Estimated by a model fitted to DFT

formula & symmetry & case & theory & remark & result \\
\hline
monoclinic HfO2 & - & Sc-on-Hf substitution adjacent to a Be interstitial & surrogate hybrid DFT (HSE06) & - & binding energy of the complex for Sc(Hf)[-] + Be(i)[2+] -> (Sc(Hf)–Be(i))[+] (positive = bound) 0.88 eV \\
4H-SiC & - & B-on-Si substitution adjacent to a S-on-Si substitution & surrogate hybrid DFT (HSE06) & - & binding energy of the complex for neutral pair from neutral constituents (positive = bound) 2.77 eV \\
θ-Al2O3 & C2/m & V(Al)-mediated Sr(Al) diffusion, 4- charge state & ML-predicted DFT (r2SCAN) & - & migration barrier 3.07 eV \\
wurtzite GaN & P63mc & Al on Ga's site next to interstitial Fe & surrogate hybrid DFT (HSE06) & shallow levels aren't counted & E_CBM - E(2+/3+) 3.07 eV \\
AlN & - & Fe-on-Al substitution adjacent to a Ti-on-Al substitution & estimated hybrid DFT (HSE06) & shallow levels aren't counted & E(2-/-) - E_VBM 5.47 eV \\
low quartz (SiO2) & - & Be-on-Si substitution adjacent to a Sn-on-Si substitution & ML-predicted hybrid DFT (HSE06) & shallow levels aren't counted & E(0/+) - E_VBM 0.2 eV \\
alpha-quartz GeO2 & - & W-on-Ge substitution adjacent to a Co interstitial & surrogate hybrid DFT (HSE06) & - & binding energy of the complex for W(Ge)[2+] + Co(i)[+] -> (W(Ge)–Co(i))[3+] (positive = bound) -1.34 eV \\
hexagonal BN & P63/mmc & migration of the Re interstitial, 3+ charge state & surrogate DFT (r2SCAN) & - & migration barrier 0.95 eV \\
bixbyite In2O3 & Ia-3 & migration of the Cr interstitial, 1+ charge state & estimated hybrid DFT (HSE06) & - & migration barrier 0.85 eV \\
beta-Ga2O3 & C2/m & S on O's site next to W on Ga's site & ML-predicted hybrid DFT (HSE06) & - & binding energy of the complex for Fermi level at the host's own trapped hole's level (positive = bound) -2.8 eV \\
beta-Si3N4 & - & Na-on-Si substitution adjacent to a Zr-on-Si substitution & estimated hybrid DFT (HSE06) & shallow levels aren't counted & E(0/+) - E_VBM 0.46 eV \\
tetragonal ZrO2 & P42/nmc & migration of the vanadium interstitial, neutral charge state & ML-hybrid DFT (HSE06) & - & migration barrier 2.03 eV \\
Ge & - & substitutional Sb adjacent to a Fe interstitial & ML-predicted hybrid DFT (HSE06) & - & binding energy of the complex for Fermi level at the conduction band minimum (positive = bound) 0.02 eV \\